Surrogate-model predictions

* cubic RuAl(111)/β-Ta2N(10-10) junction: estimated r2SCAN+rVV10 interfacial work of separation 5.27 J/m2
* MgCu2-type HfMo2(111)/cubic MgPd(111) junction: estimated r2SCAN+rVV10 interfacial work of separation 3.62 J/m2